Estimated by a model fitted to DFT

Crystal  Method  Remark  W_sep [J/m^2]
tetragonal SrGa4(101)/monoclinic As2S3(010) stack  ML-estimated r2SCAN+rVV10  this method failed a lab check: work of separation  1.03